Machine-learning estimates for materials that may not exist (not simulated directly)

We ran ML-r2SCAN on a dilute Zr solute in Sn in Fd-3m and found that its heat of solution from its element is 1.67 eV.
When a dilute Cu solute in Hf in P63/mmc is calculated with ML-r2SCAN, the heat of solution from its element is 0.66 eV.
When a dilute In solute in fcc Pd is calculated with ML-r2SCAN, the heat of solution from its element is -2.00 eV.
When a dilute Sb solute in Ir in Fm-3m is calculated with ML-r2SCAN, the heat of solution from its element is 1.31 eV.